Predictions of a model fitted to DFT (not calculations):

Crystal  Space group  Functional  Result
Ge2Ta2O7  Cmc2_1  ML-r2SCAN  hole mass 2.3 mₑ
Ba5Be3Si2H24  Pnma  ML-r2SCAN  hole mass 2.5 mₑ
C14H6N2O4  P-1  ML-r2SCAN+rVV10  hole mass 5 mₑ
ZnDy2H4S2  I422  ML-r2SCAN  hole mass 0.4 mₑ
CaMnSnO4  Imma  ML-r2SCAN+U  hole mass 4 mₑ
thallium lead sulfide (Tl2Pb2S3)  R-3m  ML-r2SCAN+rVV10  hole mass 0.24 mₑ
Ge13H10N2S2  P-1  ML-r2SCAN+rVV10  hole mass 1.0 mₑ
thallium radium vanadium sulfide (TlRaVS4)  P2_1/m  ML-r2SCAN+rVV10, without spin-orbit coupling, averaged at 300 K, over all directions  direction-averaged hole mass 1.3 mₑ